Output of a DFT surrogate for materials that may not exist (not simulated directly).

[ML-r²SCAN+rVV10] RbCs2AsS4 (I222), (010) surface: IP = 4.63 eV
[ML-DFT-HSE06] Ge2SbO6 (P42/mnm): estimated band gap E_g = 0.00 eV
[ML-r²SCAN+rVV10 on a learned potential's paths] Hg5RbCl11 (C2/m), migration of the Cl vacancy, ion charge: -1, path: the easiest: migration energy = 0.65 eV
[ML-DFT-r2SCAN] GaV13Al3Zr (P-6): bulk elastic modulus = 133 GPa
[ML-r²SCAN+rVV10] amorphous Bi77Mo23 oxide (remark: a learned potential made the glass): density ρ = 7.80 g/cc
[ML-r²SCAN+rVV10] (31-2) AgPdBa4 surface (C2/c): WF = 2.46 eV
[ML-r²SCAN+rVV10] C2H5KN3O4PS (P-1), neutral N vacancy, N-rich chemical potentials: ΔE_f = 2.69 eV
[ML-DFT-r2SCAN] Ru3Ti/amorphous Al2O3 (remark: a learned potential made the glass): ideal work of separation with unrelaxed surfaces = 2.26 J m-2
[ML-DFT-r2SCAN] MgIr2 on CdTe(110): interface energy = 0.69 J m-2
[ML-r²SCAN+rVV10 with HSE06 band edges] cubic C(111) on top of tetragonal MgH2(100): barrier height for holes going from the film to the substrate = 1.74 eV
[ML-r²SCAN+U and HSE06] Mn6NaKS4O28F12 (P-1): ε_inf = 2.97
[ML-DFT-r2SCAN] MnFe14Co (Cmmm), neutral Mn vacancy, Mn-rich: ΔE_f = 1.84 eV